At the ML-r²SCAN level, KPbBP₂O₈ (space group No. 9) shows a mean lattice thermal conductivity with one isotope of each element at 300 K by the Boltzmann equation in r2SCAN of 0.96 W/(m K).
According to ML-r²SCAN+rVV10, a Na(110)/tetragonal zirconia-type ZrO₂(101) stack (remark: this method failed a lab check) has a work of separation of 0.57 J/m².
According to ML-r²SCAN, Zr₃Ga in contact with ZrO₂, with 7 O/nm² at the interface (remark: a learned potential made the glass; this method failed a lab check) has an effective work function of 3.61 eV.
According to ML-r²SCAN, TaPd₉Ir₂ (space group No. 123) has a bulk modulus of 220 GPa.
At the ML-r²SCAN level, IrLa in contact with HfSiO₄, with 2 O/nm² at the interface (remark: a learned potential made the glass) shows a unrelaxed work of separation of 2.06 J/m².
At the ML-r²SCAN level, Re4Se3Au (space group Pmm2) shows a plasma frequency of 1.99 eV.
At the ML-HSE06 level, the (011̄) face of Fe₂Sc₂O₅ (space group No. 2) (from the bulk band edges) shows an ionization potential of 4.67 eV.
According to ML-HSE06, Ca2Ag2SbGe (space group P-3) has a predicted band gap of 0.00 eV.
At the ML-HSE06 level, Sn2WO6 (space group Cmmm) (remark: without LO-TO splitting) shows a highest zone-center phonon of 809 cm-1.
At the ML-r²SCAN level, the (101̄0) face of ThGeSn (space group No. 189) shows a work function of 3.80 eV.
According to ML-r²SCAN+rVV10 with HSE06 band edges, a Ce(111)/MgF₂(100) stack has an electron barrier of 1.87 eV.
At the ML-r²SCAN level, TiC on 4H-SiC(000-1) shows an interface energy of 1.11 J/m².
At the ML-optB86b-vdW level, Cu₆Zn₅Ge (space group No. 10) shows a predicted band gap of 0.00 eV.
According to ML-r²SCAN+rVV10 with HSE06 band edges, a Ce(001)/AlF₃(112̄0) stack has an electron barrier of 2.31 eV.
At the ML-r²SCAN level, the (011̄3) face of Ca₂Al₃Cu₁₁Bi (space group No. 164) shows a work function of 3.87 eV.
According to ML-r²SCAN, the (021) face of Ti₂B₃C (space group No. 69) has a work function of 4.29 eV.
According to ML-RPBE, the (001) surface of V2PdPt3 (space group Pmm2) has a work function of 4.82 eV.
According to ML-r²SCAN, Sc3TlB5 (space group C2/m) has a resistivity at 300 K of 26.1 μΩ cm.
At the ML-r²SCAN with HSE06 band edges level, the O-terminated diamond(111)/Zr₃Cu₄Si₂ interface (remark: this method failed a lab check) shows an electron barrier of 3.64 eV.
At the ML-r²SCAN+rVV10 with HSE06 band edges level, a Ti(0001)/α-cristobalite-type SiO₂(001) stack shows an electron barrier of 2.71 eV.
According to ML-HSE06, Na3Am4YAg2O10 (space group R-3m) has a predicted band gap of 1.94 eV.
According to ML-r²SCAN+rVV10, Ir(001) on Sr-ended SrVO3(001) (cubic perovskite structure) (remark: this method failed a lab check) has a work of separation of 1.61 J/m².
According to ML-r²SCAN+U, monoclinic trirutile CrTa₂O₆ has an electron effective mass of 1.59 m_e.
According to ML-HSE06 + SOC, the interface of Al₀.₂₅Ga₀.₇₅N with Al₀.₈₇₅In₀.₁₂₅N on ZnO(0001) (remark: this method failed a lab check) has an electron barrier from the first layer into the second of 0.43 eV.
At the ML-r²SCAN level, AlSc on amorphous SiO2 (remark: a learned potential made the glass; this method failed a lab check) shows an effective work function of 3.51 eV.
According to ML-r²SCAN+rVV10, NiSbSe₄ (space group No. 12) has a bulk modulus of 41.5 GPa.
At the ML-r²SCAN level, Sc₃Pt₇Ag₂ (space group No. 166) shows a plasma frequency of 3.26 eV.
At the ML-HSE06 + SOC level, the interface of GaAs with InAs on In₀.₃₁₂₅Ga₀.₆₈₇₅As(001) (remark: this method failed a lab check) shows a hole barrier from the first layer into the second of -0.14 eV.
According to ML-r²SCAN with HSE06 band edges, the GaN(0001)/ZrGe interface (remark: this method failed a lab check) has an electron barrier of 0.92 eV.
According to ML-r²SCAN with HSE06's shift, amorphous 71.8SiO₂–14.1P₂O₅–14.1In₂O₃ (mol%) (remark: a learned potential made the glass; this method failed a lab check) has a predicted Tauc gap of 4.96 eV.
According to an ML model of a dielectric-dependent hybrid + SOC, the interface of SrTiO₃ with LaGa₀.₅Sc₀.₅O₃ on SrTiO₃(001) (remark: this method failed a lab check) has a hole barrier from the first layer into the second of 0.35 eV.
According to ML-r²SCAN, Ti and Al on each other's sites in AlTi3N4 (space group Pm-3m) (charge: 0) has an energy to exchange two nearby atoms of -0.63 eV.